Compound  Space group  Theory  Reflectance below the gap
NiSn₃O₈  P1  ML-r2SCAN+U and HSE06  0.155
Nb₂O₅  C2/m  ML-r2SCAN and PBEsol+U  0.150
GaSbS₄  Imma  ML-HSE06  0.200
Cd2ZnSe2Te  Cmc21  ML-HSE06  0.188
C₂₄H₃₆N₂O₄S₂  P-1  ML-HSE06  0.0587
Na₃VO₄  I-42m  ML-HSE06  0.0512
Ca₂Hf₃S₈  P2₁  ML-HSE06  0.172
BaCrGe₂O₆  C2/c  ML-r2SCAN+U and HSE06  0.087
C₂H₅MnN₃O₅S  P-1  ML-r2SCAN and r2SCAN+rVV10  0.0624
YOsPO  P4/nmm  ML-PBEsol+U  0.326
SrSO4  I41/a  ML-r²SCAN  0.0579
TaBiMo₃O₁₄  P-1  ML-r2SCAN+U and PBEsol+U  0.164
Si(SeO₃)₂  P2₁/c  ML-r²SCAN  0.081
Y2ZrO5  Cmcm  ML-HSE06  0.090
Cd₂FeGe₂O₇  P-42₁m  ML-HSE06  0.089
Na3ReO5  P3121  ML-HSE06  0.0681
LaNbZnCd₂Se₇  P2₁  ML-r²SCAN  0.227
PbAg₂MnV₂O₈  P-3  ML-r2SCAN+U and HSE06  0.138
CaAsO₃  P1  ML-HSE06  0.074
Ba₃AlSe₄Cl  I4/mcm  ML-r2SCAN and r2SCAN+rVV10  0.144
NaLaSe₂  R-3m  ML-r2SCAN and r2SCAN+rVV10  0.156
CsRb₃Co₂Se₄  P2₁  ML-HSE06  0.113
Pt₃V₂Se₈  P-3m1  ML-r2SCAN and r2SCAN+rVV10  0.295
Y₃OsO₇  P222₁  ML-HSE06  0.133
SrGe₇P₁₂  R-3  ML-HSE06  0.286
CaTi₃O₇  Pnma  ML-PBEsol+U  0.108
Ac2SiO4(CN2)  P21/c  ML-HSE06  0.092
HfTiO4  I41/a  ML-HSE06  0.144
Mn₃SO₆  R-3  ML-HSE06  0.090
BaIn2Te2O2  Cccm  ML-r2SCAN and r2SCAN+rVV10  0.175
LiRhS₂  R-3m  ML-r²SCAN  0.283
Cd₄MgSe₅  I-4  ML-r2SCAN and r2SCAN+rVV10  0.175